Predictions of a model fitted to DFT

* Ca4Ag3Te3As3 (I4/mmm): ML-r2SCAN ħω_p 3.55 eV
* nickel lanthanum sulfide (Ni3La2S2) (C2/m): ML-r2SCAN+rVV10 ħω_p 2.54 eV